Surrogate-model predictions

crystal & functional & remark & W_sep [J m⁻²] \\
\hline
Zn(0001)/In2O3(110) (bixbyite type) & ML-predicted r2SCAN+rVV10 & this method failed a lab check: a work of adhesion's change between two substrates & 1.24 \\
cubic ThN(100) with a cubic CuAu3(100) overlayer & ML-predicted r2SCAN+rVV10 & - & 2.53 \\
monoclinic NbAs2(20-1) with a tetragonal NbP(001) overlayer & ML-predicted r2SCAN+rVV10 & - & 3.6 \\
orthorhombic SrV2O6(100) with a rhombohedral Bi2Te2Se(0001) overlayer & ML-predicted r2SCAN+rVV10 & - & 0.23 \\
cubic PrB6(111) with a cubic Mo3Ga(111) overlayer & ML-predicted r2SCAN+rVV10 & - & 2.99 \\
tetragonal Cu2ZnSnS4(001) with a tetragonal Ta2Se(001) overlayer & ML-predicted r2SCAN+rVV10 & this method failed a lab check: work of separation & 0.45 \\
orthorhombic PdSi(011) with a tetragonal W2B(101) overlayer & ML-predicted r2SCAN+rVV10 & - & 4.23 \\
Cmcm TaB(010) on P6/mmm LaCu2(0001) & ML-predicted r2SCAN+rVV10 & - & 4.12 \\
rhombohedral Sr2NI(0001) with a cubic Ir(110) overlayer & ML-predicted r2SCAN+rVV10 & this method failed a lab check: work of separation & 0.77 \\
cubic Rh(111) with a monoclinic MoO2(010) overlayer & ML-predicted r2SCAN+rVV10 & - & 2.18 \\
monoclinic Ag2SiS3(001) with a tetragonal In(001) overlayer & ML-predicted r2SCAN+rVV10 & this method failed a lab check: work of separation & 0.58 \\
rhombohedral Ni3C(01-12) with a TaN(11-20) [P-6m2] overlayer & ML-predicted r2SCAN+rVV10 & - & 4 \\
Co(0001) on BaWO4(101) (scheelite structure) & ML-predicted r2SCAN+rVV10 & this method failed a lab check: a work of adhesion's change between two substrates & 0.55 \\
R-3m CdCN2(01-12) on F-43m BeS(100) & ML-predicted r2SCAN+rVV10 & - & 1.13 \\
Cmcm CaPtO3(010) on Pnma InSbS3(001) & ML-predicted r2SCAN+rVV10 & - & 1.07 \\
orthorhombic Cr3C2(001) with a cubic PdAs2(100) overlayer & ML-predicted r2SCAN+rVV10 & - & 3.03 \\